Machine-learning estimates, not calculations

With ML-r²SCAN+rVV10, we obtain for Pnma FeB(001) on P6/mmm SrPd5(10-10) a work of separation of 3.78 J/m².
With ML-r²SCAN+rVV10, we obtain for Cs(100) [Im-3m] grown on NaHoS2(10-14) [R-3m] (remark: this method failed a lab check: work of separation) a work of separation of 0.58 J/m².